formula; symmetry; case; method; remark; result
N16H10; P21/c, #14; -; ML-r2SCAN+rVV10 shifted to the HSE06 gap; -; birefringence at 589 nm 0.23
Y10PdAl3; P63/mmc, #194; (10-10) facet; ML-DFT (r2SCAN); -; isotropic surface stress f (tensile positive) 1.0 N/m
FeAlO4; P21/c, #14; H_i, at the allowed chemical potentials that minimize its formation energy; ML-r2SCAN with HSE06 band edges; further charges may be stable; formation energy in the 0 charge state with the Fermi level at the valence band maximum 0.8 eV
CsPuSeF2; P63/m, #176; -; ML-r2SCAN+rVV10; -; μ_0M_s 0.46 T
AlCu8SnO4; R3m, #160; -; ML-DFT (r2SCAN); -; Pugh ratio (K/G) 5.0
Ag3Hg2Bi3Te8; P1, #1; -; ML-r2SCAN+rVV10; -; Pugh ratio (K/G) 2.9
Cu2ZrSn2S5; C2/m, #12; -; ML-r2SCAN shifted to the HSE06 gap; -; birefringence at 589 nm 0.7
VPd3Ru28; Fm-3m, #225; -; ML-DFT (r2SCAN); -; elastic modulus 456 GPa
Y3CuZn2; Cmmm, #65; -; ML-DFT (r2SCAN); -; C13 51 GPa
CuH2P2O7; C2/c, #15; -; ML-DFT (r2SCAN); -; DOS effective mass m*_DOS (holes) 12 m_e
Mg6IrIn; R-3m, #166; -; ML-DFT (r2SCAN); -; localized surface plasmon resonance quality factor −ε1/ε2 at 633 nm 0.4
C9H18Re2N6OS; P-1, #2; -; ML-r2SCAN+rVV10 shifted to the HSE06 gap; -; optical birefringence (λ → ∞) 0.14
tetragonal GeO2 (101) covered by rhombohedral Al6Ge5 (10-11); -; -; ML-r2SCAN+rVV10; -; potential step due to the interface dipole -0.9 eV
Zr2Ru3Al; P63/mmc, #194; -; ML-DFT (r2SCAN); -; L* 82
In2P5O15; Pc, #7; -; ML-r2SCAN shifted to the HSE06 gap; -; ideal solar cell efficiency for a 0.5 μm thick absorber with direct absorption only 13 %
Rb2HgF5; C2/c, #15; -; ML-DFT (r2SCAN); -; estimated band gap with SOC 0.3 eV
Hf2NiZn; P4/mmm, #123; -; ML-DFT (r2SCAN); -; Pugh ratio (K/G) 3.0
CsUSbO6; Imma, #74; -; ML-r2SCAN shifted to the HSE06 gap; -; coefficient of direct absorption for 589 nm light 0 per μm
Al (001) bonded to WB (110); -; -; ML-r2SCAN+rVV10; -; equilibrium interface separation deq 1.7 angstrom
Rb4BaV6O18; R3c, #161; -; ML-r2SCAN with spin–orbit coupling; -; valence-band spin splitting Δv 0.0 meV
CaGd2Si6; P6/mmm, #191; -; ML-DFT (r2SCAN); -; absorptive part of the interband relative permittivity at 1.5 eV 31
Cs2Li6Fe3WF25; P-1, #2; -; ML-r2SCAN+U shifted to the HSE06 gap; -; optical birefringence (λ → ∞) 0.07
Zr4Sn2Hg4Ge4C3; P-3m1, #164; -; ML-DFT (r2SCAN); -; atomic volume 20 Å³ per atom
LaRuGa4; Pmma; -; ML-DFT (r2SCAN); -; spin polarization at EF 3 %